ML estimates for materials that may not exist.

1. rutile-structured MgF2 (101)–Pd (001) interface: ML-r²SCAN+rVV10 with HSE06 band edges electron barrier height 3.79 eV